Estimated by a model fitted to DFT

crystal, theory, remark, interface separation energy [J m⁻²]
I4/mcm Ta5Si3 (101) on an I4/mmm KAgO (110) substrate, estimated r2SCAN+rVV10, this method failed a lab check: work of separation, 2.08
P6/mmm SrAg5 (10-10) on a R-3 CaSnO3 (01-12) substrate, estimated r2SCAN+rVV10, this method failed a lab check: work of separation, 1.58